## RbScPa₃PO₁₂ (Cm, no. 8)
ML-r2SCAN+rVV10 results
estimated band gap: 2.93 eV

## Co–Si–C glass (10 at.% Co, 50 at.% Si and 40 at.% C, density 2.716 g/cm³)
ML-r2SCAN+rVV10 results
remark: a learned potential made the glass
Young's modulus: 247 GPa

## a-HfO₂/IrNi interface, interfacial oxygen 2 nm⁻²
ML-r2SCAN results
remark: a learned potential made the glass
unrelaxed work of separation: 2.18 J/m²

## Ga₀.₄₉Al₀.₃₁Mg₀.₁₁Sc₀.₀₉O₁.₄₄₅ glass
an ML model of a learned potential results
density: 3.73 g/cm³

## CaSc₃Al₈ (P3m1, no. 156)
ML-r2SCAN results
estimated band gap: 0.00 eV

## LiCuSnF (P4/nmm), (101) surface
ML-r2SCAN results
surface energy: 0.49 J/m²

## AgTa₂F₁₁ (Ibam, no. 72), (112) slab
ML-r2SCAN+rVV10 results
ionization potential: 8.01 eV

## Zr₃Si₂PtRh (Pbcm, no. 57), (210) slab
ML-r2SCAN results
surface energy: 1.97 J/m²

## AgMnNaS4 (Imma)
ML-r2SCAN results
shear modulus: 17.4 GPa

## La2YGaTe6 (P21212), temperature: 300
ML-r2SCAN+rVV10 results
mean lattice thermal conductivity with one isotope of each element at 300 K by the Boltzmann equation in r2SCAN: 0.97 W/(m K)

## amorphous Ge58Sc26Ta8Al8 oxide
ML-HSE06 results
remark: a learned potential made the glass
estimated gap with tail states: 4.87 eV

## Au2PdAl (P4/mmm)
ML-r2SCAN, from the Fermi surface results
mean plasma frequency: 6.59 eV

## InSb₃S₆ (P4₂/n, no. 86)
ML-r2SCAN+rVV10 results
energy of formation: -0.39 eV per atom

## Er2Mn2O7 (C2/m), (110) surface
ML-r2SCAN results
remark: 4f levels left out
ionization potential: 5.83 eV

## a-HfO₂/crystalline HfV interface, interfacial oxygen 4.5 nm⁻²
ML-r2SCAN results
remark: a learned potential made the glass; this method failed a lab check
effective work function: 3.53 eV

## YCu₂/Si(111) Schottky contact, with interfacial O
ML-r2SCAN results
interface energy: -1.65 J/m²

## Mg2GeF6 (P-31m)
ML-r2SCAN+U, with HSE06's ε∞ results
static permittivity: 17.3

## ThSc2TaS7 (P4/nmm), S and Th on each other's sites, charge: 0
ML-r2SCAN results
energy to exchange two nearby atoms: 4.84 eV

## Y5Cr2Ga (P-1)
ML-r2SCAN results
energy of formation: -0.09 eV per atom

## ZnS (F-43m), S and Zn on each other's sites, charge: 0
ML-r2SCAN results
energy to exchange two nearby atoms: 7.82 eV

## junction between InGaAs (18.75% In) and AlAs (substrate: InP(001))
ML-HSE06 + SOC results
remark: this method failed a lab check
hole barrier from the first layer into the second: 0.51 eV

## YFe₆Ag₆ (Immm, no. 71)
ML-r2SCAN results
energy of formation: 0.12 eV per atom

## a-ZrO₂/Cu₃Pt interface
ML-r2SCAN results
remark: a learned potential made the glass
unrelaxed work of separation: 1.40 J/m²

## K2ZnGeSe4 (P21/c), (102) surface
ML-r2SCAN results
surface energy: 0.20 J/m²